Task: estimate the ML-r²SCAN result for LaCoAl5 in P4/mmm.
Answer: B$_0$ 88 GPa

Task: estimate the ML-r2SCAN+rVV10 result for amorphous Ge–Se–S (30 at.% Ge, 5 at.% Se and 65 at.% S) (remark: a learned potential made the glass).
Answer: Young modulus 13 GPa